{"compound": "Ca2MgMoO6", "space_group": "P2_1/c", "system": "at 300 K", "method": "ML-r2SCAN+U", "phonon thermal conductivity [W/m·K]": 4.8}